Estimated by a model fitted to DFT

Q: What does ML-estimated HSE06 give for a nearest-neighbor pair of substitutional selenium on the oxygen sublattice and a magnesium atom occupying a hafnium site in monoclinic HfO2 (P21/c)?
A: The charge-conserving binding energy for Mg_Hf(0) + Se_O(+4) → Mg_Hf–Se_O(+4) is 3.99 eV.